Surrogate-model predictions

When tetragonal Nb21S8 (110)/TaN (11-20) [P-6m2] is calculated with ML-r2SCAN+rVV10, the work of interfacial separation is 4.35 J/m2.
When orthorhombic Nb5B6 (010)/cubic Ir (100) is calculated with ML-r2SCAN+rVV10, the work of interfacial separation is 6.05 J/m2.
We ran ML-r2SCAN+rVV10 on TiSi2 (010) [Cmcm]/orthorhombic MgTe2O5 (001) (remark: this method failed a lab check: work of separation) and found that its work of interfacial separation is 1.94 J/m2.
When I4/mmm HfH2(101) on P42/mnm V8N(100) is calculated with ML-r2SCAN+rVV10, the work of interfacial separation is 3.65 J/m2.